Approximate values from a learned model (not first-principles results)

crystal, functional, remark, ideal work of separation [J/m²]
Rh₂S₃(001) (Pbcn) on an AlInN₂(010) (Pmc2₁) [wurtzite (10-10)] substrate, ML-r2SCAN+rVV10, this method failed a lab check, 1.7
WSi₂(001) (I4/mmm) on a BaSrTi₂O₆(100) (I4mm) [perovskite (110)] substrate, ML-r2SCAN+rVV10, this method failed a lab check, 1.8
NiB(010) (Cmcm) on a CuI(100) (F4̄3m) substrate, ML-r2SCAN+rVV10, this method failed a lab check, 0.9
Pbca PdS2(001) on P4/nmm PaAs2(001), ML-r2SCAN+rVV10, this method failed a lab check, 0.6
TiAl₃(112) (I4/mmm) on a KNdTe₂(101̄4) (R3̄m) substrate, ML-r2SCAN+rVV10, this method failed a lab check, 0.9
"Ca₂SnO₄(101) (Pbam) on a BP(111)A (F4̄3m) substrate, fit 2", ML-r2SCAN+rVV10, this method failed a lab check, 2.3
P63/mmc Tc(0001) on Fm-3m BaO(100), ML-r2SCAN+rVV10, this method failed a lab check, 1.0
LaCuO₂(112̄0) (R3̄m) on a MgAs₄(100) (P4₁2₁2) substrate, ML-r2SCAN+rVV10, this method failed a lab check, 0.8
TiTe₂(0001) (P3̄m1) on a Cu₂CdGeTe₄(001) (I4̄2m) substrate, ML-r2SCAN+rVV10, this method failed a lab check, 0.4
CdF₂(111) (Fm3̄m) on a Li₂O(111) (Fm3̄m) substrate, ML-r2SCAN+rVV10, this method failed a lab check, 0.6
Cmcm ZrGe2(010) on Pm-3m BaSnO3(100), ML-r2SCAN+rVV10, this method failed a lab check, 2.4
FePd(001) (P4/mmm) on a Pd₄Se(001) (P4̄2₁c) substrate, ML-r2SCAN+rVV10, this method failed a lab check, 4.4
"LiI(100) (Fm3̄m) on a Si(100) (Fd3̄m) substrate, fit 2", ML-r2SCAN+rVV10, this method failed a lab check, 0.5
La₂O₃(0001) (P3̄m1) on a HgPo(100) (Fm3̄m) substrate, ML-r2SCAN+rVV10, this method failed a lab check, 0.5
F-43m AlAs(110) on Im-3m Fe(110), ML-r2SCAN+rVV10, this method failed a lab check, 2.7
Pm-3m NbO(100) on Pm-3m KMgF3(100), ML-r2SCAN+rVV10, this method failed a lab check, 1.5
Rb₂PbCl₆(111) (Fm3̄m) on a TiAl₃(112) (I4/mmm) substrate, ML-r2SCAN+rVV10, this method failed a lab check, 2.0
InTe(110) (Fm3̄m) on a SrBi₂Ta₂O₉(100) (Cmc2₁) substrate, ML-r2SCAN+rVV10, this method failed a lab check, 0.7
PbTi₃O₇(100) (P2₁/m) on a MgSb₂O₆(100) (P4₂/mnm) substrate, ML-r2SCAN+rVV10, this method failed a lab check, 0.7
PtIn₂(111) (Fm3̄m) on an InN(101̄0) (P6₃mc) substrate, ML-r2SCAN+rVV10, this method failed a lab check, 1.7
SrWO₄(001) (I4₁/a) on a Ba₂NF(101̄4) (R3̄m) substrate, ML-r2SCAN+rVV10, this method failed a lab check, 0.8
ZrSe₂(0001) (P3̄m1) on a Na₂Se(111) (Fm3̄m) substrate, ML-r2SCAN+rVV10, this method failed a lab check, 0.3
"ScAl₃(111) (Pm3̄m) on a Si(100) (Fd3̄m) substrate, fit 3", ML-r2SCAN+rVV10, this method failed a lab check, 2.1
WN(101̄2) (P6̄m2) on a GeTe(112̄0) (R3m) substrate, ML-r2SCAN+rVV10, this method failed a lab check, 2.6